# Surrogate-model predictions for materials that may not exist (not simulated directly)

[ML-HSE06 + SOC] AlAs0.8125Sb0.1875/GaAs0.625Sb0.375 on InAs(001) (remark: this method failed a lab check): electron barrier from the first layer into the second = -0.4 eV
[ML-HSE06 + SOC] indium arsenide/In₀.₆₂₅Al₀.₂₅Ga₀.₁₂₅As₀.₇₅Sb₀.₂₅ heterojunction, strained to GaSb (110) (remark: this method failed a lab check): electron barrier from the first layer into the second = 0.4 eV
[ML-HSE06 + SOC] Ga₀.₃₇₅In₀.₆₂₅As/In₀.₆₈₇₅Al₀.₃₁₂₅As₀.₆₂₅P₀.₃₇₅ heterojunction, strained to In₀.₈₇₅Al₀.₁₂₅As (001) (remark: this method failed a lab check): electron barrier from the first layer into the second = 0.5 eV
[ML-HSE06 + SOC] AlAs/In0.5625Al0.4375P on In0.3125Ga0.6875As(110) (remark: this method failed a lab check): electron barrier from the first layer into the second = 0.0 eV